Provenance: each value below was estimated by a machine-learned model emulating the named method, and none was calculated or measured. Some random noise has been added.

If you need the interstitial trapping energy (energy before capture minus energy after, neutral charge states throughout) for interstitial N held at a vacancy whose nearest neighbours include three Bi in silicon, ML-predicted HSE06 gives 1.76 eV.
The binding energy (drop in energy from two distant neutral defects to one neutral pair) obtained with ML-predicted HSE06 for one S atom in place of a host Si atom with the Ag_Si substitutional defect as its nearest neighbour in silicon is about 2.30 eV.
Checked the ML-predicted HSE06 cluster binding energy (isolated neutral vacancy and dopants minus the neutral cluster) for a vacant site bordered by two Bi and one Sb in substitutional positions in silicon and got 5.08 eV.
Q: What is the ML-predicted HSE06 interstitial binding energy (relative to the existing neutral cluster and a distant neutral interstitial, positive if bound) for interstitial Ti held at a cluster of three S substituted next to a vacancy in silicon? A: 1.7 eV.
In this work, the binding energy (energy released when two neutral defects form a neutral pair) for SiGe, ordered as zinc blende (the real alloy is random) containing Re at a site normally held by Si and Cd at a site normally held by Si as nearest neighbours at the ML-predicted HSE06 level is 0.8 eV.
The ML-predicted HSE06 number for the stepwise interstitial binding energy of an interstitial C atom bound to a monovacancy with two C substituted in its first shell in silicon (remark: all defects neutral) is 3.0 eV.
Within ML-predicted HSE06, the total binding energy (fully separated minus clustered, neutral charge states throughout) for the vacancy-dopant cluster NBi3V in Ge comes to about 6.3 eV.
We consider the As3V complex in Si (Fd-3m), for which the ML-predicted HSE06 vacancy-dopant cluster binding energy (amount by which the neutral cluster lies below all its isolated neutral parts) is 5.3 eV.
